Machine-learning estimates, not calculations

According to ML-predicted r²SCAN+rVV10, the C2/m Al₂O₃ (100)/Pa3̄ RuS₂ (100) interface has an ideal work of separation of 0.49 J/m^2. According to ML-predicted r²SCAN+rVV10, the Fm3̄m Rh (100)/R3c LiTaO₃ (112̄0) interface (remark: this method failed a lab check: work of separation) has an ideal work of separation of 1.66 J/m^2. At the ML-predicted r²SCAN+rVV10 level, P63/mmc Be(0001) on Fm-3m PbTe(100) (remark: this method failed a lab check: work of separation) shows an ideal work of separation of 0.75 J/m^2. At the ML-predicted r²SCAN+rVV10 level, Fm-3m YP(100) on Cmcm ScGe2(010) shows an ideal work of separation of 1.23 J/m^2.